Machine-learning estimates, not calculations

| Formula | Space group | System | Functional | Remark | Result |
|---|---|---|---|---|---|
| rocksalt magnesia | - | gallium replacing magnesium next to an interstitial lithium atom | surrogate HSE06 | - | pair binding energy (Ga_Mg¹⁻ + Li_i¹⁺ ⇌ (Ga_Mg-Li_i)⁰, positive = bound) 0.8 eV |
| rhombohedral LAO | - | tungsten replacing aluminum next to the lanthanum vacancy | surrogate HSE06 | shallow levels aren't counted | (1+/0) CTL below the CBM 5.01 eV |
| zinc-blende GaAs | F-43m | Hf on Ga's site next to interstitial Li | ML-estimated HSE06 | shallow levels aren't counted | (2+/0) CTL above the VBM 1.22 eV |
| wurtzite gallium(III) nitride | No. 186 | cadmium replacing gallium next to titanium replacing gallium | estimated HSE06 | shallow levels aren't counted | (1+/0) CTL above the VBM 0.06 eV |
| rutile SnO2 | P42/mnm | F on O's site next to Na on Sn's site | surrogate HSE06 | shallow levels aren't counted | (1+/0) CTL above the VBM 0.43 eV |
| 2H-aluminum nitride | - | carbon replacing nitrogen next to zinc replacing aluminum | ML-HSE06 | - | pair binding energy (C_N⁰ + Zn_Al⁰ ⇌ (C_N-Zn_Al)⁰, positive = bound) 1.06 eV |
| zincblende SiGe | - | gold replacing germanium next to magnesium replacing silicon, an ordered alloy | ML-HSE06 | shallow levels aren't counted | (0/1-) CTL above the VBM 0.2 eV |
| monoclinic HfO2 | P21/c | Li on Hf's site next to interstitial Mn | estimated HSE06 | shallow levels aren't counted | (1+/0) CTL above the VBM 1.92 eV |